At the ML-r²SCAN+rVV10 with HSE06 band edges level, the silver bromide (100) [Fm-3m]/bismuth metasilicate (100) [Cmc2_1] heterointerface shows a valence band lineup (film measured from the substrate) of 1.8 eV. According to ML-DFT-r2SCAN, Zr2Co12As7 (P-6) has an enthalpy of formation of -0.3 eV atom⁻¹. According to ML-DFT-r2SCAN, the (100) surface plane of ThUTc4 (F-43m) has a surface energy per unit area of 2.0 J/m2. According to ML-DFT-r2SCAN, the (110) surface plane of TlInSe2 (I4/mcm) has an ionization potential of 4.8 eV. At the ML-DFT-r2SCAN level, Mg4IrN2 (P6_3/mmc) shows a modulus of rigidity of 55 GPa. According to ML-DFT-r2SCAN, benitoite-type KCaP3O9 has a modulus of rigidity of 26 GPa. At the ML-DFT-r2SCAN level, Fe2Sb2Ru2Se7O3 (P3) shows an electron effective mass of 3 m_e. At the ML-r²SCAN+rVV10 level, SrClBr2 (C2/m) shows an estimated electronic band gap of 2.5 eV. According to ML-DFT-r2SCAN, the (102) surface plane of Zn3Pd (I4/mmm) has a surface energy per unit area of 1.2 J/m2. At the ML-r²SCAN with HSE06 band edges level, CoGa3 deposited on silicon (111), with Al segregated at the interface (remark: this method failed a lab check) shows an electron injection barrier of 0.6 eV. According to ML-DFT-r2SCAN, a Rh3Sc gate electrode on alumina (remark: a learned potential made the glass; this method failed a lab check) has a metal gate effective work function of 4.3 eV. According to ML-DFT-r2SCAN, a crystalline technetium gate electrode on zirconia, with 4.5 O/nm² at the interface (remark: a learned potential made the glass; this method failed a lab check) has a metal gate effective work function of 4.5 eV. According to ML-HSE06 with spin–orbit coupling, a GaAsP (P content 62.5%)/InAlP (In content 6.25%) heterostructure, (110) orientation, at the in-plane lattice constant of GaAs (remark: this method failed a lab check) has a conduction band lineup (second layer measured from the first layer) of -0.3 eV. According to ML-r²SCAN+rVV10, a-Te0.29Se0.25Si0.24Ge0.22 (remark: a learned potential made the glass) has an E-modulus of 24 GPa. At the ML-DFT-r2SCAN level, Li4RhF7 (F-43m) (at 300 K) shows a κL (isotopically pure) of 5 W/mK. At the ML-DFT-HSE06 level, Ba2EuGa6F18 (P3m1) shows an estimated electronic band gap of 1.5 eV.